C28H22Cd3O20As4 (space group P-1, triclinic) was studied in ML-r²SCAN+rVV10 shifted to the HSE06 gap, where its estimated excess of the optical onset over the energy gap equals 0.102 eV. Ce2Cu2O2TeSe (space group R3m, rhombohedral) was studied in ML-r²SCAN+U shifted to the HSE06 gap, where its estimated excess of the optical onset over the energy gap equals 0.135 eV. Within ML-r²SCAN shifted to the HSE06 gap, LaBO3 (space group Pnma, orthorhombic) is found to have an estimated excess of the optical onset over the energy gap of 0.147 eV. Within ML-r²SCAN+rVV10 shifted to the HSE06 gap, K3TlCl6 (potassium thallium chloride) (space group P21/c, monoclinic) is found to have an estimated excess of the optical onset over the energy gap of 0.114 eV.